Output of a DFT surrogate for known or invented materials (not calculations).

We ran ML-DFT (r2SCAN) on monoclinic K₃BS₃ (#15) and found that its enthalpy of formation is -1.21 eV per atom.
When orthorhombic Y₃AlSe₆ (#36) (T = 300 K) is calculated with ML-DFT (r2SCAN), the lattice thermal conductivity without isotope scattering is 2.25 W/(m·K).
We ran ML-DFT (r2SCAN) on tetragonal AlCuAsO (#129) and found that its enthalpy of formation is -1.16 eV per atom.
When amorphous Sb46La38Al16 oxide is calculated with an ML model of a learned potential, the density is 5.06 g/cm3.
When amorphous 79.5TeO₂-20.5Bi₂O₃ (mol%) is calculated with ML-r²SCAN+rVV10 (remark: a learned potential made the glass), the E-modulus is 41.3 GPa.
When monolayer WSSe (S side down) in contact with Sn (100) is calculated with ML-r²SCAN+rVV10, the ideal work of separation (unrelaxed) is 0.39 J m⁻².
When HfB₂ on BP (001) is calculated with ML-DFT (r2SCAN), the energy per unit interface area is 2.48 J m⁻².
We ran ML-DFT-LDA on orthorhombic Be₉In₂Ga₃Ni₆(001) surface (#47) and found that its E_vac − E_F is 4.39 eV.
When orthorhombic Sc₂MgIn₅ (#38) is calculated with ML-DFT (r2SCAN), the plasma energy ħω_p is 4.38 eV.
When AlAg deposited on amorphous Al₂O₃ is calculated with ML-DFT (r2SCAN) (remark: a learned potential made the glass), the work of separation W_sep without relaxation is 1.26 J m⁻².
We ran ML-DFT (r2SCAN) on rhombohedral Ho₂RuZn₃(01-15) surface (#166) and found that its surface formation energy is 1.38 J m⁻².
When amorphous Al51Si30La19 oxynitride with 12% N is calculated with ML-DFT (r2SCAN) (remark: a learned potential made the glass), the formation energy is -2.94 eV per atom.